# Approximate values from a learned model (not simulated directly)

molybdenum disilicide (101) with an osmium(0001) overlayer was studied in ML-r2SCAN+rVV10 (remark: this method failed a lab check), where its interface separation energy equals 4.7 J/m^2.
tungsten trioxide (−101) with a cobalt(0001) overlayer was studied in ML-r2SCAN+rVV10 (remark: this method failed a lab check), where its interface separation energy equals 0.9 J/m^2.
α-silicon nitride-structured silicon nitride (0001) with a hafnium(0001) overlayer was studied in ML-r2SCAN+rVV10 (remark: this method failed a lab check), where its interface separation energy equals 3.6 J/m^2.
Within ML-r2SCAN+rVV10, molybdenum disilicide (001) with an iron(110) overlayer (remark: this method failed a lab check) is found to have an interface separation energy of 4.3 J/m^2.
Mo-terminated strontium molybdate(IV) (001) with a rhodium(111) overlayer was studied in ML-r2SCAN+rVV10 (remark: this method failed a lab check), where its interface separation energy equals 2.7 J/m^2.
Within ML-r2SCAN+rVV10, divanadium carbide (111) with a scandium(0001) overlayer (remark: this method failed a lab check) is found to have an interface separation energy of 3.7 J/m^2.
lithium gallate (010) with a nickel(001) overlayer was studied in ML-r2SCAN+rVV10 (remark: this method failed a lab check), where its interface separation energy equals 1.8 J/m^2.
N-terminated ditantalum nitride (−12−11) with an iridium(111) overlayer was studied in ML-r2SCAN+rVV10 (remark: this method failed a lab check), where its interface separation energy equals 4.3 J/m^2.